Surrogate-model predictions

Crystal  Theory  Remark  Interfacial work of separation [J/m2]
Cmce potassium peroxide (110) with an Im-3m lithium(100) overlayer  estimated r2SCAN+rVV10  this method failed a lab check: work of separation  0.72
Pm-3m HfRu(100) with a P63mc Ru7B3(11-20) overlayer  estimated r2SCAN+rVV10  -  5.57
AgMg(110) bonded to N-terminated Ti3AlN(001)  estimated r2SCAN+rVV10  this method has passed no lab check, and failed one on pairs that react  1.92
Fm-3m potassium chloride (100) with a P-6m2 tantalum nitride (10-10) overlayer  estimated r2SCAN+rVV10  this method failed a lab check: work of separation  0.3
R-3m RbLaSe2(0001) with a Fm-3m zirconium dodecaboride (111) overlayer  estimated r2SCAN+rVV10  this method failed a lab check: work of separation  0.5
Cmcm YGe3(010) with a P-3m1 platinum diselenide (0001) overlayer  estimated r2SCAN+rVV10  -  1.76
Fm-3m KBr(100) on R-3m RbLaSe2(10-14)  estimated r2SCAN+rVV10  -  0.51
Fm-3m Pt(111) on Cmcm TiSi2(010)  estimated r2SCAN+rVV10  -  4.93
Pnma NaMgF3(101) on R-3 MnTiO3(01-12)  estimated r2SCAN+rVV10  -  1.68
I4/mcm titanium diantimonide (110) with an Im-3m sodium(110) overlayer  estimated r2SCAN+rVV10  -  1.09
I41/amd yttrium phosphate (110) with a P63/mmc Hf3Al3C5(0001) overlayer  estimated r2SCAN+rVV10  this method failed a lab check: work of separation  1.74
I4/mmm Sr2ZnN2(110) with a Pmc21 AlInN2(010) [wurtzite (10-10)] overlayer  estimated r2SCAN+rVV10  -  1.31